Surrogate-model predictions

{"compound": "P4/mmm TiAl(101) on F-43m ZnSe(110)", "method": "ML-r2SCAN+rVV10", "remark": "this method failed a lab check: work of separation", "work of separation [J/m²]": 1.52}
{"compound": "P6_3/mmc MoTe2(0001)/P6_3/mmc Zr2N2S(0001) stack", "method": "ML-r2SCAN+rVV10", "work of separation [J/m²]": 0.6}
{"compound": "P6_3/mmc Os(0001)/R-3m PtCoO2(0001) stack", "method": "ML-r2SCAN+rVV10", "work of separation [J/m²]": 6.89}
{"compound": "P4_2/mnm TaO2(101)/P6_3mc MoN(11-20) stack", "method": "ML-r2SCAN+rVV10", "work of separation [J/m²]": 3.6}
{"compound": "P6_3/mmc Nb2GaC(0001)/Fm-3m Ni(110) stack", "method": "ML-r2SCAN+rVV10", "work of separation [J/m²]": 4.86}
{"compound": "Pm-3m LaMg(100)/Cmcm YGe(001) stack", "method": "ML-r2SCAN+rVV10", "work of separation [J/m²]": 1.77}
{"compound": "P3121 BaZnO2(01-12) on P63/mmc MgMoN2(10-12)", "method": "ML-r2SCAN+rVV10", "work of separation [J/m²]": 1.58}
{"compound": "F-43m BeS(110) on P-4m2 InGaP2(112) [zincblende (110)]", "method": "ML-r2SCAN+rVV10", "work of separation [J/m²]": 0.24}
{"compound": "Tl(0001) on W-ended W2B(001) (CuAl2 structure)", "method": "ML-r2SCAN+rVV10", "remark": "this method has passed no lab check, and failed one on pairs that react", "work of separation [J/m²]": 2.21}
{"compound": "Im-3m Nb(110)/C2/m Nb6C5(021) stack", "method": "ML-r2SCAN+rVV10", "work of separation [J/m²]": 4.14}
{"compound": "Al3Sc(111) on BaO(110) (rock salt structure)", "method": "ML-r2SCAN+rVV10", "remark": "this method failed a lab check: a work of adhesion's change between two substrates", "work of separation [J/m²]": 1.32}
{"compound": "C2/m CuAl(10-1) on Pm-3m CoAl(110)", "method": "ML-r2SCAN+rVV10", "work of separation [J/m²]": 3.4}
{"compound": "Fd-3m LaMg2(111)/P-3m1 Ta2C(01-11) stack", "method": "ML-r2SCAN+rVV10", "work of separation [J/m²]": 2.63}
{"compound": "Pm-3m BaZrO3(110)/Fm-3m CaS(100) stack", "method": "ML-r2SCAN+rVV10", "work of separation [J/m²]": 0.78}
{"compound": "P-42_1c Pd4S(100)/Ccce AuSn4(001) stack", "method": "ML-r2SCAN+rVV10", "work of separation [J/m²]": 2.63}
{"compound": "Fddd TiGe2(111)/I4/mcm Ni2B(101) stack", "method": "ML-r2SCAN+rVV10", "work of separation [J/m²]": 3.4}